Machine-learning estimates, not calculations

At the ML-r2SCAN+rVV10 level, trigonal MgBr$_{2}$ (0001) covered by β-K$_{2}$SO$_{4}$ (100) shows a separation work of 0.14 J/m^2.
According to ML-r2SCAN+rVV10, rhombohedral NdAlO$_{3}$ (0001) covered by CsCl-type NdCd (110) (remark: this method failed a lab check: work of separation) has a separation work of 1.49 J/m^2.